ML-r2SCAN gives a Ti3Cu4 contact on Ge(111) a specific interfacial energy of -0.37 J/m².
ML-r2SCAN predicts that triclinic Al16PdPtRh2 in P-1 has a predicted energy band gap of 0.00 eV.
ML-r2SCAN+rVV10 predicts that amorphous Ge0.04B0.1Se0.86 (remark: a learned potential made the glass) has a Young modulus of 13.0 GPa.
ML-r2SCAN gives a dilute V solute in Y in P63/mmc a ΔH_sol (elemental solute reference) of 0.95 eV.
ML-r2SCAN predicts that rhombohedral TiMo2N2 in R-3m has a predicted energy band gap of 0.00 eV.
ML-r2SCAN+U predicts that monoclinic ZnCoP2O7 in P2_1/c has an elastic shear modulus of 55 GPa.
ML-r2SCAN predicts that a neutral Sr vacancy in SrB2Ge2 in P4/mbm (Sr-rich) has an E_form of 2.82 eV.
ML-r2SCAN gives Pa2Ti3AlC3 in I4/mmm an elastic shear modulus of 91 GPa.